Rough figures, taken from calculations and perturbed at random

Calculations on the Au-on-Si substitution with an interstitial Cr atom as its nearest neighbour in silicon with approximate HSE06 yield a binding energy for E_F pinned at the valence band's top of 0.74 eV.
Calculations on Ga occupying one Si site and an extra F atom between lattice sites side by side in 4H-SiC with approximate HSE06 yield a binding energy (positive if they attract) (Ga_Si(-1) + F_i(+1) → Ga_Si–F_i(0)) of 0.78 eV.
Calculations on P substituting for N beside Be at a Ga site in wurtzite GaN (P63mc) with approximate HSE06 (remark: Be_Ga–P_N can rearrange into a lower defect) yield a binding energy for all-neutral constituents of 0.67 eV.
With approximate r2SCAN, we obtain for Hf(Al) diffusing via V(Al), q = -2 in Al2O3 (θ-phase) a migration energy (along [0 1 0]) of 2.42 eV.
Calculations on C at a site normally held by O in the first coordination shell of the Be_Ga substitutional defect in β-Ga2O3 with approximate HSE06 yield a complex binding energy for total charge -2 of -1.29 eV.
Calculations on a nearest-neighbor pair of Zr on the Hf site and a Ba atom occupying a Hf site in baddeleyite-type HfO2 with approximate HSE06 (remark: the host may rearrange around Ba_Hf–Zr_Hf(+1); a lower state of Ba_Hf–Zr_Hf(+1) may be missing; the host may rearrange around Ba_Hf(+1); a lower state of Ba_Hf(+1) may be missing) yield a pair binding energy (Ba_Hf(+1) + Zr_Hf(0) → Ba_Hf–Zr_Hf(+1)) of -0.4 eV.
With approximate r2SCAN, we obtain for the +3 state of Cr_int in Y3Al5O12 (garnet, unpaired electrons: 3) a migration barrier (in all three dimensions) of 1.31 eV.
With approximate HSE06, we obtain for Mg_int, q = +2 in BAs (F-43m) (zinc-blende) a migration barrier (in all three dimensions) of 2.22 eV.